At the ML-HSE06 level, the sodium cerium nitride Na2CeN2 (P-3m1, No. 164) shows an electronic zero-frequency reflectivity R(0) of 0.172.